Values estimated by a neural network for possibly hypothetical materials

With ML-PBEsol, we obtain for Hf₃Cu₄Si₂ (No. 189) a resistivity at 300 K of 58 μΩ cm. Calculations on Mn₂Cu₃Si (No. 194) with ML-r2SCAN yield a resistivity at 300 K of 32.9 μΩ cm. With ML-r2SCAN, we obtain for YMn₂Al₅ (No. 139) a resistivity at 300 K of 32.3 μΩ cm. With ML-PBEsol, we obtain for ScAl3Ni5Ag12 (Fm-3m) a resistivity at 300 K of 12.0 μΩ cm. With ML-PBEsol, we obtain for Ni3IrPt12W8 (P31m) a resistivity at 300 K of 48 μΩ cm. Calculations on Ta₅TcIr₂B₆ (No. 38) with ML-PBEsol yield a resistivity at 300 K of 42.0 μΩ cm. With ML-r2SCAN, we obtain for YP₂ (No. 191) a resistivity at 300 K of 27.2 μΩ cm. Calculations on NbNi (No. 63) with ML-PBEsol + spin-orbit coupling yield a resistivity at 300 K of 31.4 μΩ cm.